Machine-learning estimates, not calculations

We ran ML-r2SCAN+rVV10 on Fe2O3(0001) covered by YSb(100) (remark: this method failed a lab check: work of separation) and found that its work of separation is 2.07 J/m².
We ran ML-r2SCAN+rVV10 on LaMg3(110) covered by PtIn2(110) and found that its work of separation is 2.08 J/m².
When rhombohedral CuAlO2(11-20) covered by Tc(0001) is calculated with ML-r2SCAN+rVV10 (remark: this method failed a lab check: work of separation), the work of separation is 1.77 J/m².
When Cd(10-10) covered by YB2(10-10) is calculated with ML-r2SCAN+rVV10, the work of separation is 2.34 J/m².
We ran ML-r2SCAN+rVV10 on Pm-3m SrMg(110) on Pm-3m BaSnO3(100) (remark: this method failed a lab check: work of separation) and found that its work of separation is 2.48 J/m².
We ran ML-r2SCAN+rVV10 on MgGeP2(100) covered by K3Sb(0001) and found that its work of separation is 0.9 J/m².
When Au(001) deposited on BaO-ended BaZrO3(001) is calculated with ML-r2SCAN+rVV10 (remark: this method failed a lab check: a work of adhesion's change between two substrates), the work of separation is 0.85 J/m².
We ran ML-r2SCAN+rVV10 on NaF(100) covered by YCu5(10-10) (remark: this method failed a lab check: work of separation) and found that its work of separation is 0.68 J/m².
When La(111) deposited on YSi(111) is calculated with ML-r2SCAN+rVV10 (remark: this method has passed no lab check, and failed one on pairs that react), the work of separation is 1.96 J/m².
We ran ML-r2SCAN+rVV10 on LaZn5(0001) covered by CuAl2(110) and found that its work of separation is 2.46 J/m².
We ran ML-r2SCAN+rVV10 on BaCeO3(010) covered by tetragonal GeO2(100) and found that its work of separation is 1.14 J/m².
We ran ML-r2SCAN+rVV10 on AgGaTe2(110) covered by CuCl(110) and found that its work of separation is 0.21 J/m².
We ran ML-r2SCAN+rVV10 on LaTe(100) covered by Pd4Se(001) and found that its work of separation is 2.63 J/m².
We ran ML-r2SCAN+rVV10 on MoN(10-10) covered by ZrSiS(001) and found that its work of separation is 1.19 J/m².
When Fm-3m CoSi2(110) on P-3m1 CaCd2P2(0001) is calculated with ML-r2SCAN+rVV10 (remark: this method failed a lab check: work of separation), the work of separation is 1.32 J/m².
When hexagonal CdS(10-10) covered by BPO4(100) is calculated with ML-r2SCAN+rVV10, the work of separation is 0.47 J/m².
When I4/m Nb4N5(001) on Fm-3m NaH(100) is calculated with ML-r2SCAN+rVV10 (remark: this method failed a lab check: work of separation), the work of separation is 1.24 J/m².
We ran ML-r2SCAN+rVV10 on Bi2MgO6(110) covered by KI(110) and found that its work of separation is 0.76 J/m².
When HfPdSn(100) covered by TaNi2(112) is calculated with ML-r2SCAN+rVV10 (remark: this method failed a lab check: work of separation), the work of separation is 3.84 J/m².
We ran ML-r2SCAN+rVV10 on Y(0001) deposited on LiTaO3(11−20) (remark: this method failed a lab check: a work of adhesion's change between two substrates) and found that its work of separation is 2.36 J/m².
When orthorhombic SrZrO3(010) covered by CsBr(100) is calculated with ML-r2SCAN+rVV10, the work of separation is 0.42 J/m².
When P63mc CdS(10-10) on Pnma Cs2S(101) is calculated with ML-r2SCAN+rVV10, the work of separation is 0.49 J/m².
We ran ML-r2SCAN+rVV10 on YGe(010) covered by Ir(110) and found that its work of separation is 4.53 J/m².
We ran ML-r2SCAN+rVV10 on Pm-3m LiTl(100) on Pna21 MgSiN2(010) (remark: this method failed a lab check: work of separation) and found that its work of separation is 1.18 J/m².
We ran ML-r2SCAN+rVV10 on RuAl(110) covered by Y2BiO2(001) and found that its work of separation is 2.82 J/m².
When Co2B(211) covered by Zr(0001) is calculated with ML-r2SCAN+rVV10, the work of separation is 4.78 J/m².
We ran ML-r2SCAN+rVV10 on Y(0001) deposited on Y2SiO5(001) (remark: this method failed a lab check: a work of adhesion's change between two substrates) and found that its work of separation is 1.52 J/m².
When Pnma TiB(210) on Fm-3m Na2Te(111) is calculated with ML-r2SCAN+rVV10 (remark: this method failed a lab check: work of separation), the work of separation is 0.65 J/m².
We ran ML-r2SCAN+rVV10 on NbIr(101) covered by MnPt(101) and found that its work of separation is 4.44 J/m².
When IrO2(100) covered by LaTe(100) is calculated with ML-r2SCAN+rVV10, the work of separation is 3.05 J/m².
We ran ML-r2SCAN+rVV10 on Fm-3m ScB12(110) on Pm-3m VIr3(110) and found that its work of separation is 5.12 J/m².
We ran ML-r2SCAN+rVV10 on CaCd2P2(0001) covered by LaInO3(110) and found that its work of separation is 0.86 J/m².